Machine-learning estimates, not calculations

cubic FeCo(110)/hexagonal LaCu2(0001) stack
functional: ML-estimated r2SCAN+rVV10
W_sep: 3.05 J/m²

Heusler Co2MnGe(111)/bcc molybdenum(111) stack
functional: ML-estimated r2SCAN+rVV10
W_sep: 5.27 J/m²

tetragonal Hf5Te4(100)/cubic FeNi3(110) stack
functional: ML-estimated r2SCAN+rVV10
W_sep: 2.61 J/m²

cubic FeCo(110)/rhombohedral LiPb(11-20) stack
functional: ML-estimated r2SCAN+rVV10
W_sep: 2.1 J/m²

hexagonal cadmium selenide (0001)B/hexagonal boron nitride (0001) stack
functional: ML-estimated r2SCAN+rVV10
W_sep: 0.28 J/m²

hexagonal cobalt(10-11)/orthorhombic InSbS3(001) stack
functional: ML-estimated r2SCAN+rVV10
remark: this method failed a lab check: work of separation
W_sep: 2.21 J/m²

CuPd(110)/lithium carbonate (001) interface
functional: ML-estimated r2SCAN+rVV10
remark: this method failed a lab check: a work of adhesion's change between two substrates
W_sep: 0.51 J/m²

D022 NbGa3(001)/hexagonal ruthenium(10-11) stack
functional: ML-estimated r2SCAN+rVV10
W_sep: 4.82 J/m²